A fitted model's guesses for known or invented materials (not simulated directly).

| formula | space group | case | method | remark | result |
|---|---|---|---|---|---|
| Ca2Mn2C2N | C2/m | - | ML-r2SCAN meta-GGA | - | E_form -0.39 eV/atom |
| He2SmLu3Hf4O14 | Fd-3m | He_Hf–Hf_He double antisite, charge: 0 | ML-r2SCAN meta-GGA | - | ΔE for site exchange of a nearby atom pair 3.01 eV |
| TlSbO4 | P21/c | - | ML-r2SCAN meta-GGA | without LO-TO splitting | highest-frequency Γ mode without LO–TO splitting 740 1/cm |
| TiCo4Au | F-43m | - | ML-r2SCAN meta-GGA | - | electron-phonon resistivity at 300 K 29.4 μΩ cm |
| Mn2B | I4/mcm | manganese vacancy diffusion, path: the easiest | ML-r2SCAN on a learned potential's paths | - | migration barrier 1.72 eV |
| Rb3In4 | Immm | (001) surface | ML-r2SCAN meta-GGA | - | workfunction 1.78 eV |
| Ca6Bi2AsP | P21/c | nitrogen on the phosphorus site | ML-HSE06 hybrid DFT | further charges may be stable | (0/-) acceptor level above the valence band 1.64 eV |
| AgTiMoO4 | Cmcm | - | ML-r2SCAN+U | - | effective mass of electrons 1.52 mₑ |
| Ba2FeNbO6 | R3m | - | ML-r2SCAN+U and HSE06 | - | ion-clamped dielectric constant 4.96 |
| BaTiSb(001) | P4/nmm | - | an ML model of the study of adsorption in HSE06 (starting from r2SCAN+rVV10's structures) | - | S adsorption energy (HSE06) -2.04 eV |
| Al0.625Ga0.375As0.875Sb0.125/AlAs0.8125P0.1875 on GaAs(110) | - | - | ML-HSE06+SOC | this method failed a lab check | electron barrier from Al0.625Ga0.375As0.875Sb0.125 into AlAs0.8125P0.1875 -0.18 eV |
| non-crystalline Ta0.72B0.28Ox | - | - | ML-r2SCAN+rVV10 | a learned potential made the glass | formation energy per atom (E_form) -2.88 eV/atom |
| non-crystalline silicon magnesium oxynitride (Si0.63Mg0.37O0.815N0.543) | - | - | ML-r2SCAN+rVV10 | a learned potential made the glass | tensile modulus 142 GPa |
| a-ZrO2 with a crystalline SiC overlayer | - | - | ML-r2SCAN meta-GGA | a learned potential made the glass; this method failed a lab check | EWF 3.90 eV |
| Ca2ZrO4 | Pbam | neutral missing oxygen atom, O-rich | ML-r2SCAN meta-GGA | - | defect formation energy 7.05 eV |
| SrCa2YPd | P4/mmm | - | ML-r2SCAN meta-GGA | - | electron-phonon resistivity at 300 K 34.3 μΩ cm |